formula  theory  interfacial energy [J m⁻²]
ZrIr2/GaAs(110) interface  ML-r²SCAN  0.77